# Estimates from a network trained on simulations (not first-principles results)

amorphous Si34Ga21Ge16Te29 by ML-r2SCAN+rVV10 (remark: a learned potential made the glass) → E 58 GPa
amorphous 57HfO2–38SiO2–5TiO2 (mol%) by ML-r2SCAN+rVV10 (remark: a learned potential made the glass) → E 104 GPa
SrZrO3/SrSnO3 on SrSn0.5Ti0.5O3(001) by an ML model of a dielectric-dependent hybrid + SOC (remark: this method failed a lab check) → E_c(second layer) - E_c(first layer) -1.68 eV
Be3SnMnO6 (R3m), Li on Be's site by ML-DFT-HSE06 (remark: further charges may be stable) → trap level E_t − E_v (0/-) 0.51 eV
Al1 O6 Sc1 Te1 (P-31c, #163) by ML-DFT-r2SCAN → average electron effective mass 1.14 m_e
platinum, dilute solid solution of tin by ML-DFT-r2SCAN → impurity solution energy relative to its pure element -1.45 eV
amorphous 41Y2O3–50.7SiO2–8.2P2O5 (mol%) by ML-r2SCAN+rVV10 (remark: a learned potential made the glass) → E 93 GPa
In2 N1 O1 Ti4 (P-3m1, #164) by ML-DFT-r2SCAN → bulk modulus 145 GPa